Learned estimates of DFT results for materials that may not exist (not simulated directly).

[ML-r²SCAN with HSE06 band edges] Si2BAsO8 (P-4), As vacancy, in the growth that favours it most (remark: further charges may be stable): formation energy with Fermi level at valence band top (charge -1) = 10.36 eV
[ML-r²SCAN with HSE06 band edges] CaTiN2 (P63/mmc), N vacancy, in the growth that favours it most (remark: further charges may be stable): formation energy with Fermi level at valence band top (charge -1) = 2.48 eV
[ML-r²SCAN+rVV10 with HSE06 band edges] MgZnTeSe (R3m), N on the Se site (N_{Se}), growth conditions most conducive to defect formation (remark: further charges may be stable): formation energy with Fermi level at valence band top (charge -1) = 2.19 eV
[ML-r²SCAN+rVV10 with HSE06 band edges] Li2ZnSiTe4 (I-4), Zn vacancy, in the growth that favours it most (remark: further charges may be stable): formation energy with Fermi level at valence band top (charge -1) = 2.11 eV
[ML-r²SCAN with HSE06 band edges] Ca2SrO3 (Immm), Li on the Sr site (Li_{Sr}), growth conditions most conducive to defect formation (remark: further charges may be stable): formation energy with Fermi level at valence band top (charge -1) = 2.49 eV
[ML-r²SCAN with HSE06 band edges] Li2CaSiO4 (I-42m), Ca-on-Li antisite defect (Ca_{Li}), growth conditions most conducive to defect formation (remark: further charges may be stable): formation energy with Fermi level at valence band top (charge -1) = 10.35 eV
[ML-r²SCAN+rVV10 with HSE06 band edges] WMoS4 (P-3m1), N on S's site, in the growth that favours it most (remark: further charges may be stable): formation energy with Fermi level at valence band top (charge -1) = 1.77 eV
[ML-r²SCAN with HSE06 band edges] Ag3Sn2Ge3P6 (I-43m), Se on the P site (Se_{P}), growth conditions most conducive to defect formation (remark: further charges may be stable): formation energy with Fermi level at valence band top (charge -1) = 1.87 eV